| Crystal | Symmetry | Functional | Energy separation to the next conduction band of the same spin [eV] |
|---|---|---|---|
| FrRhMo2O8 | No. 164 | ML-r²SCAN+U | 0.04 |
| SrRu(BS3)2 | No. 148 | ML-r2SCAN | 0.09 |
| Ba2CeTaO6 | F-43m | ML-r²SCAN+U | 0.08 |
| Cs2UPuO6 | No. 225 | ML-r2SCAN | 0.03 |
| double perovskite La2MgMnO6 | - | ML-r²SCAN+U | 0.01 |
| C8H8Cu3Li2O16 | No. 2 | ML-r²SCAN+rVV10 | 0.02 |
| Ca2GePuO6 | C2/m | ML-r2SCAN | 0.19 |
| Pu(SO2)3 | R3m | ML-r2SCAN | 0.02 |
| K3CeCl6 | No. 163 | ML-r²SCAN+U | 0.00 |
| CsK2MnO4 | I-42m | ML-r²SCAN+U | 0.05 |
| BiZrFe2O6 | No. 146 | ML-r²SCAN+U | 0.15 |
| CoSnF6 | No. 148 | ML-r²SCAN+U | 1.16 |
| CdCo4HgS8 | No. 227 | ML-r2SCAN | 0.07 |
| Rb16Pu7BiS16Cl32 | No. 1 | ML-r²SCAN+rVV10 | 0.02 |
| Tl2OsCl3F3 | P-1 | ML-r²SCAN+rVV10 | 0.01 |
| CaIrF6 | No. 12 | ML-r²SCAN+U | 2.62 |
| PtCrSnO6 | No. 102 | ML-r2SCAN | 0.00 |
| Fe2GaIrO6 | No. 4 | ML-r²SCAN+U | 0.02 |
| KNaWMo2O10 | No. 19 | ML-r²SCAN+U | 0.00 |
| Rb3Ba2NpS6 | No. 12 | ML-r²SCAN+rVV10 | 0.04 |
| CuFeICl3 | No. 1 | ML-r²SCAN+U+rVV10 | 0.03 |
| Cs2AgCeCl6 | No. 225 | ML-r²SCAN+U | 0.01 |
| Ba3MgV2Cu2F20 | No. 2 | ML-r²SCAN+U | 0.02 |
| K3MnBr5 | No. 140 | ML-r²SCAN+U+rVV10 | 0.02 |
| Ba3CsNp2O9 | No. 164 | ML-r2SCAN | 0.02 |
| Na3AlRu2Si2O12 | I41/acd | ML-r2SCAN | 0.00 |
| Na2MgPuSe4 | No. 10 | ML-r²SCAN+rVV10 | 0.02 |
| Mg3ZnV4O14 | P1 | ML-r2SCAN | 0.02 |
| K2USnSe4 | No. 10 | ML-r²SCAN+rVV10 | 0.14 |
| Co3B7S13Cl | R3c | ML-r²SCAN+U | 0.02 |
| C11H15MnN3O5 | No. 2 | ML-r²SCAN+rVV10 | 0.11 |
| ZrCuTe2Mo2F18 | No. 4 | ML-r2SCAN | 0.02 |